Calculated results with some random noise added

4H-SiC (space group P63mc), B atom occupying a Si site paired with Sc replacing a Si atom by approximate HSE06 -> neutral-state association energy 1.26 eV
α-Al2O3, C on O's site next to C on O's site by approximate HSE06 (remark: a level of C_O–C_O may be missing) -> pair binding energy (C_O(0) + C_O(+2) → C_O–C_O(+2)) 5.63 eV